Approximate values from a learned model

[ML-DFT-r2SCAN] N impurity in Ru at T = 550 K: grain-boundary segregation free energy ΔG_seg = -1.2 eV
[ML-DFT-r2SCAN] Cl impurity in Au at T = 600 K: grain-boundary segregation free energy ΔG_seg = -0.5 eV